Learned estimates of DFT results (not calculations):

crystal, space group, theory, refractive index at 589 nm (along c)
Tl3ICl2, "Immm, No. 71", ML-r²SCAN+rVV10 shifted to the HSE06 gap, 2.35
K2Na4Sn3O6, "Pmn2_1, No. 31", ML-r²SCAN shifted to the HSE06 gap, 2.05
Rb2KCaCl6, Immm, ML-r²SCAN+U+rVV10 shifted to the HSE06 gap, 1.60
Sc3Bi2I8Cl7, C2/m, ML-r²SCAN shifted to the HSE06 gap + SOC, 2.38
Pm2Be2SiO7, "P-42_1m, No. 113", ML-r²SCAN shifted to the HSE06 gap, 1.84
Ag2BiGaTe4, "Pmn2_1, No. 31", ML-r²SCAN shifted to the HSE06 gap + SOC, 3.69
K2BaCu(LuO2)6, Fmmm, ML-r²SCAN shifted to the HSE06 gap, 1.88
ZrTe6Cl6, "Pbcm, No. 57", ML-r²SCAN+rVV10 shifted to the HSE06 gap, 3.49
Sr2FeCrO5, Pmc21, ML-r²SCAN+U shifted to the HSE06 gap, 2.11
CsMnF4·2H2O, "C2/c, No. 15", ML-r²SCAN+U shifted to the HSE06 gap, 1.47
Ba3TiO5, "P4/ncc, No. 130", ML-r²SCAN+U shifted to the HSE06 gap, 1.98
CsMgGaF6, "P-31c, No. 163", ML-r²SCAN shifted to the HSE06 gap, 1.39
NaCrEuCl6, "P-1, No. 2", ML-r²SCAN+U+rVV10 shifted to the HSE06 gap, 1.78
CuPtO3, "Pmma, No. 51", ML-r²SCAN+rVV10 shifted to the HSE06 gap, 2.81
Sr2YScTe5, "Cmc2_1, No. 36", ML-r²SCAN+rVV10 shifted to the HSE06 gap, 3.21
Rb2SeW, "Cmcm, No. 63", ML-r²SCAN+rVV10 shifted to the HSE06 gap, 2.89
Dy3NiInSe7, "P6_3, No. 173", ML-r²SCAN shifted to the HSE06 gap, 3.07
Sr3Li4Ag2Cl12, "R3m, No. 160", ML-r²SCAN shifted to the HSE06 gap + SOC, 1.71
Zn8Bi4H12C11O5, P21/m, ML-r²SCAN+rVV10 shifted to the HSE06 gap, 2.40
AcSrPuO6, "P312, No. 149", ML-r²SCAN shifted to the HSE06 gap, 2.15
BaSr3N2H2, Cm, ML-r²SCAN shifted to the HSE06 gap, 2.45
TlCoSbCl6, P3, ML-r²SCAN+U shifted to the HSE06 gap, 2.00
C7H8O3Hf, "P2_12_12_1, No. 19", ML-r²SCAN+rVV10 shifted to the HSE06 gap, 1.82
Cs9TcAt2O12, "I4mm, No. 107", ML-r²SCAN+rVV10 shifted to the HSE06 gap, 1.94